Calculated results with some random noise added

[approximate hybrid DFT (HSE06)] hexagonal lanthana, H–Zr defect pair (Hᵢ–Zr_La): binding energy Eb ((Zr_La-Hᵢ)•• from Zr_La• + Hᵢ•, isolated defects minus complex) = 0.62 eV
[approximate hybrid DFT (HSE06)] aluminum nitride, Ge–C defect pair (GeAl–CN): binding energy Eb ((C_N-Ge_Al)× from C_N′ + Ge_Al•, isolated defects minus complex) = 1.43 eV
[approximate hybrid DFT (HSE06)] ferroelectric orthorhombic hafnia, H–Ta defect pair (Hᵢ–Ta_Hf): binding energy Eb ((Ta_Hf-Hᵢ)× from Ta_Hf• + Hᵢ′, isolated defects minus complex) = 0.38 eV
[approximate hybrid DFT (HSE06)] diamond cubic Si in Fd-3m, S on Si's site next to Se on Si's site: binding energy Eb (neutral pair from neutral constituents, isolated defects minus complex) = 2.44 eV
[approximate hybrid DFT (HSE06)] bixbyite indium(III) oxide, Ga–C defect pair (GaIn–CO): binding energy Eb ((C_O-Ga_In)•• from C_O•• + Ga_In×, isolated defects minus complex) = 1.2 eV
[approximate hybrid DFT (HSE06)] ordered Hf₀.₅Zr₀.₅O₂ in Pc, H–F defect pair (Hᵢ–F_O), long-range-ordered alloy: binding energy Eb ((F_O-Hᵢ)•• from F_O• + Hᵢ•, isolated defects minus complex) = 0.07 eV
[approximate hybrid DFT (HSE06)] monoclinic zirconium dioxide, F–Al defect pair (Fᵢ–Al_Zr) (remark: Al_Zr–F_i can rearrange into a lower defect; F_i can rearrange into a lower defect): binding energy Eb ((Al_Zr-Fᵢ)′′ from Al_Zr′ + Fᵢ′, isolated defects minus complex) = -0.27 eV
[approximate hybrid DFT (HSE06)] 4H-silicon carbide in P6₃mc, C–Si defect pair (Cᵢ–Si_C): binding energy Eb ((Si_C-Cᵢ)× from Si_C× + Cᵢ×, isolated defects minus complex) = 1.43 eV
[approximate hybrid DFT (HSE06)] gallium nitride, In–As defect pair (InGa–AsN): binding energy Eb (Fermi level at the valence band maximum, isolated defects minus complex) = -0.01 eV
[approximate hybrid DFT (HSE06)] rutile tin dioxide in P4₂/mnm, vacancy–Sb defect pair (VO–SbSn): binding energy Eb ((Sb_Sn-V_O)••• from Sb_Sn• + V_O••, isolated defects minus complex) = -1.18 eV
[approximate hybrid DFT (HSE06)] wurtzite ZnO in P63mc, Ga on Zn's site next to Li on Zn's site (remark: a level of Li_Zn(0) may be missing; Li_Zn probably holds its hole too weakly here): binding energy Eb (neutral pair from neutral constituents, isolated defects minus complex) = 3.23 eV
[approximate hybrid DFT (HSE06)] β-silicon nitride, Hf–C defect pair (HfSi–CN): binding energy Eb (neutral pair from neutral constituents, isolated defects minus complex) = -0.65 eV
[approximate hybrid DFT (HSE06)] 2H-molybdenum disulphide in P6₃/mmc, P–P defect pair (PS–PS) (remark: P_S–P_S(-1) has its parts in two layers): binding energy Eb ((P_S-P_S)′ from P_S′ + P_S′ + h⁺, isolated defects minus complex) = 0.48 eV
[approximate hybrid DFT (HSE06)] monoclinic gallium(III) oxide, Fe–Cl defect pair (FeGa–ClO): binding energy Eb (neutral pair from neutral constituents, isolated defects minus complex) = 1.31 eV